Output of a DFT surrogate for materials that may not exist (not calculations):

Formula, Symmetry, Functional, Birefringence at long wavelengths
Mg11Cu2Sb8, "P-1, No. 2", ML-r²SCAN shifted to the HSE06 gap, 0.15
Rb4BeCdSb2P2S12, "P-1, No. 2", ML-r²SCAN shifted to the HSE06 gap, 0.19
BaCrAmO4, "I4mm, No. 107", ML-r²SCAN+U shifted to the HSE06 gap, 0.08
K8CaCe4Mg3S16, "P2/m, No. 10", ML-r²SCAN+rVV10 shifted to the HSE06 gap, 0.17